Compound & Symmetry & Functional & m_h* along c [m_e] \\
\hline
Dy2O3 & R-3 & ML-DFT (r2SCAN) & 5 \\
Rb2SnTe3O12 & P21/c & ML-DFT (r2SCAN) & 3 \\